Estimates, from a fitted model

Columns: ML-estimated energy gap [electron-volts]; ML-estimated average volume per atom [Å³ per atom]; ML-estimated total thermal conductivity [W/(m K)]; ML-estimated fusion temperature [kelvin]
Cl2Te2Zn3 | 2.8 26.2 1.1 945
AlBInP3 | 1.9 18.76 9 1443
Ca0.6Cd2.4Cu2F2O4 | 2.0 12.11 2.0 1349
Cd6SeTe5 | 1.4 32.4 2.2 1333
Cu1.92O0.78Br0.03N0.27 | 2.1 13.03 2.4 1235
Y1.92Fe0.08Si2O7 | 4.4 12.85 5.1 2020
Ag10P4S18Zn3 | 2.7 20.6 0.37 1054
ClInSb2Se4 | 1.4 26.8 0.68 861
Na3Li3Si2F12 | 9.8 11.38 2.0 792
Ga0.97In0.03As0.134Sb0.866 | 0.64 27.8 7.9 970
cobalt(III) oxide | 1.5 8.95 17 1777
NdH2AsO3.05S1.95 | 3.3 15.11 1.4 824
Ag5Bi0.98Sb0.02S4 | 1.2 20.9 0.22 962
Al4B2O16SZr2 | 6.3 12.31 3.5 1776
AgSSeY (Cc) | 2.1 23.5 0.9 1380
ErAl0.15Fe0.85O3 (Pnma) | 2.2 11.25 4.1 1963
Al0.3In0.7As | 1.1 26.1 6.6 1277
AgHoMgTe3 | 1.4 28.9 0.78 1306
Dy0.96Sm0.04CrO3 | 3.2 11.03 3.9 2663
BaH19K6ReZn2 | 3.7 14.80 1.5 737
Ti3Cu6Au4Se3S8 | 1.2 19.69 0.9 1151
Ga3Rb5Se7 | 2.7 32.3 0.9 1049
Ag5KP2Se8 | 1.8 24.8 0.26 868
Cu2HgBr4 | 2.2 26.7 0.76 614